## Sc2AuB3 (space group P-3m1)
ML-r2SCAN meta-GGA results
reflectance (λ = 633 nm): 47.2 %

## Hf5Rh6In (space group Immm)
ML-r2SCAN meta-GGA results
DOS at EF: 0.596 per eV per atom

## triclinic C5Li6N2NiO6 (space group #2)
ML-r²SCAN+U+rVV10 shifted to the HSE06 gap results
theoretical maximum power conversion efficiency of a 0.5 μm thick solar cell from direct absorption: 0.3 %

## orthorhombic intermetallic ThFe2Co3 (space group #65)
ML-r2SCAN meta-GGA results
smallest principal Drude plasma energy ħω_p: 3.19 eV